Estimates for ideal, clean interfaces

| Crystal | Functional | Remark | Work of separation [J/m^2] |
|---|---|---|---|
| monoclinic Sr2Ru3O10(10-1) on tetragonal ZnSnP2(100) | surrogate r2SCAN+rVV10 | this method failed a lab check: work of separation | 1.66 |
| cubic Na(100) on hexagonal Ta4AlC3(0001) | surrogate r2SCAN+rVV10 | - | 1.34 |
| cubic NdCd(111) on cubic ZrRu(110) | surrogate r2SCAN+rVV10 | - | 2.8 |
| hexagonal LaZn5(11-21) on orthorhombic Mo2C(010) | surrogate r2SCAN+rVV10 | - | 3.49 |
| hexagonal Ti2GaN(10-10) on tetragonal In(101) | surrogate r2SCAN+rVV10 | - | 1.52 |
| trigonal Ti3O(10-11) on hexagonal Ta2GaC(0001) | surrogate r2SCAN+rVV10 | - | 4.31 |
| tetragonal HfSiS(001) on tetragonal RuO2(101) | surrogate r2SCAN+rVV10 | - | 0.73 |
| orthorhombic FeAl3Si2(001) on hexagonal TaB2(10-12) | surrogate r2SCAN+rVV10 | - | 3.71 |
| Fm-3m Co2FeAl(111) on P63/mmc ZrNi3(0001) | surrogate r2SCAN+rVV10 | - | 3.88 |
| tetragonal Zr2Si(101) on tetragonal Pa(110) | surrogate r2SCAN+rVV10 | - | 3.29 |
| cubic ErMg(110) on monoclinic Ta6S(10-1) | surrogate r2SCAN+rVV10 | - | 2.8 |
| La(001)–SiC(110) (zinc blende type) interface | surrogate r2SCAN+rVV10 | this method failed its lab check | 2.79 |
| orthorhombic MoGe2(100) on cubic CeO2(111) | surrogate r2SCAN+rVV10 | this method failed a lab check: work of separation | 1.16 |
| Pnma Pd3B(010) on R-3m AgScO2(0001) | surrogate r2SCAN+rVV10 | this method failed a lab check: work of separation | 2.46 |
| cubic LaPt2(100) on hexagonal InN(10-10) | surrogate r2SCAN+rVV10 | this method failed a lab check: work of separation | 2.91 |
| CoAl(110)–In2O3(110) (bixbyite type) interface | surrogate r2SCAN+rVV10 | this method failed a lab check: a work of adhesion's change between two substrates | 2.06 |
| R-3m TlSbTe2(01-12) on Pmn21 Cu2MgSiSe4(010) | surrogate r2SCAN+rVV10 | - | 0.28 |
| monoclinic ZrS3(001) on HfO2(110) (Pca2_1) | surrogate r2SCAN+rVV10 | - | 0.69 |
| Fm-3m LiI(100) on Cmcm BaZnOS(010) | surrogate r2SCAN+rVV10 | - | 0.38 |
| Ce(111) on TiO2(001) (brookite structure) | surrogate r2SCAN+rVV10 | this method failed a lab check: a work of adhesion's change between two substrates | 2.33 |
| Ce(111) on Ni2Si(100) (Co2Si structure) | surrogate r2SCAN+rVV10 | this method has passed no lab check, and failed one on pairs that react | 3.37 |
| tetragonal PrOBr(001) on rhombohedral NaYS2(0001) | surrogate r2SCAN+rVV10 | - | 0.24 |
| cubic AlSb(110) on rhombohedral AgScO2(01-12) | surrogate r2SCAN+rVV10 | - | 0.64 |
| orthorhombic LaRh(010) on orthorhombic NiSi(111) | surrogate r2SCAN+rVV10 | - | 2.48 |
| P42/mnm SnO2(101) on P212121 BaSiO3(001) | surrogate r2SCAN+rVV10 | - | 1.34 |
| R-3m GeSb2Te4(0001) on Pnma K2SO4(100) | surrogate r2SCAN+rVV10 | - | 0.15 |
| R-3m PtCoO2(0001) on P-6m2 ZrTe(10-11) | surrogate r2SCAN+rVV10 | - | 4.79 |
| cubic PrH2(110) on cubic Nb3Ge(100) | surrogate r2SCAN+rVV10 | - | 2.22 |
| hexagonal La(0001) on orthorhombic ZnO2H2(010) | surrogate r2SCAN+rVV10 | this method failed a lab check: work of separation | 1.93 |
| cubic MgCu2(100) on cubic Ta(100) | surrogate r2SCAN+rVV10 | - | 3.46 |
| cubic AlP(111)A on cubic ThO2(111) | surrogate r2SCAN+rVV10 | - | 1.78 |
| tetragonal K2UO4(001) on cubic NaF(100) | surrogate r2SCAN+rVV10 | - | 0.29 |